Surrogate-model predictions

According to ML-predicted r2SCAN+rVV10, the interface between Cu(111) and V2C(110) (ζ-Fe2N structure) (remark: this method has passed no lab check, and failed one on pairs that react) has a work of separation of 3.4 J/m².

At the ML-predicted r2SCAN+rVV10 level, MgCu2(111) covered by TiGe2(010) shows a work of separation of 2.9 J/m².